Estimates, from a fitted model

For each compound: ML-estimated transverse sound velocity [km/s]; ML-estimated formation enthalpy [eV atom⁻¹]; ML-estimated average atomic volume [Å³]
Na2Ga2Bi2O7: 2.1 -1.78 15.30
Au2.75Ag0.25SbSe4: 1.3 -0.08 24.8
LuNi₀.₇₁Co₀.₂₉Sb: 2.5 -0.84 19.92
Fd-3m Mg2Ge0.5Si0.5O4: 5.3 -2.95 9.67